ML-DFT (r2SCAN) predicts that YNiSi₃ (I4mm, No. 107) (remark: without LO-TO splitting) has a top zone-centre optical mode of 408 cm⁻¹.

ML-hybrid DFT (HSE06) gives Ni₂Pt₃O₈ (C2/m, No. 12) an estimated bandgap of 2.86 eV.

ML-r²SCAN with HSE06's shift predicts that amorphous (Ta₂O₅)₀.₅₁₅(HfO₂)₀.₁₉₇(GeO₂)₀.₁₆₇(SiO₂)₀.₁₂₁ (remark: a learned potential made the glass; this method failed a lab check) has an estimated optical gap E_opt from Tauc extrapolation of 4.83 eV.

ML-DFT (r2SCAN) gives BaGaF₅ (Immm, No. 71) a m_h* of 5.7 m₀.

ML-r²SCAN+rVV10 gives Cu₂MgSiTe₃S (Cm, No. 8) (remark: without LO-TO splitting) a top zone-centre optical mode of 433 cm⁻¹.

ML-RPBE predicts that the (131) surface of Ba5Ag (C2/m) has an E_ads(N) from RPBE of -0.90 eV.

ML-r²SCAN+U gives Mg and Mo on each other's sites in MgMoO₄ (Cmcm, No. 63) (charge: 0) an E_f (close antisite pair) of 5.41 eV.

ML-r²SCAN+rVV10 predicts that R-3m Cs2O(10-14) on F-43m GaAs(110) (remark: this method failed a lab check) has an ideal work of separation (W_sep) of 0.55 J/m².